Machine-learning estimates, not calculations

nickel disilicide (111) [Fm3̄m] covered by ThNi₂(101̄0) [P6/mmm] by ML-estimated r²SCAN+rVV10 → interface separation energy 4.61 J m⁻²
zinc oxide (101̄0) [P6₃mc] covered by Ag₂ZnSiS₄(010) [Pc] by ML-estimated r²SCAN+rVV10 → interface separation energy 0.71 J m⁻²
trititanium aluminide (0001) [P6₃/mmc] covered by Sb₂Te(0001) [P3̄m1] by ML-estimated r²SCAN+rVV10 → interface separation energy 1.84 J m⁻²
yttrium(0001) on a La-terminated lanthanum oxyorthosilicate (010) (X1 oxyorthosilicate structure) substrate by ML-estimated r²SCAN+rVV10 (remark: this method failed a lab check: a work of adhesion's change between two substrates) → work of interfacial separation per unit area 1.44 J m⁻²
silver(111) on a nickel monosilicide (111) (MnP structure) substrate by ML-estimated r²SCAN+rVV10 (remark: this method has passed no lab check, and failed one on pairs that react) → work of interfacial separation per unit area 2.16 J m⁻²
nickel chloride (0001) [R3̄m] covered by PtIn₂(111) [Fm3̄m] by ML-estimated r²SCAN+rVV10 (remark: this method failed a lab check: work of separation) → interface separation energy 0.31 J m⁻²
Fm-3m Cu(111) on Imma Ca3GeO(011) by ML-estimated r²SCAN+rVV10 (remark: this method failed a lab check: work of separation) → interface separation energy 2.16 J m⁻²
aluminum(111) [Fm3̄m] covered by LaCu₂(0001) [P6/mmm] by ML-estimated r²SCAN+rVV10 → interface separation energy 2.63 J m⁻²
dititanium nitride (110) [P4₂/mnm] covered by tantalum nitride (100) [Fm3̄m] by ML-estimated r²SCAN+rVV10 → interface separation energy 3.93 J m⁻²
LuPd(100) [Pm3̄m] covered by LaZn₅(112̄1) [P6/mmm] by ML-estimated r²SCAN+rVV10 → interface separation energy 2.75 J m⁻²
LiC(011) [Immm] covered by Nb₃Au(100) [Pm3̄n] by ML-estimated r²SCAN+rVV10 (remark: this method failed a lab check: work of separation) → interface separation energy 1.88 J m⁻²
Pm-3m ThTe(110) on Fm-3m HfB12(110) by ML-estimated r²SCAN+rVV10 → interface separation energy 3.87 J m⁻²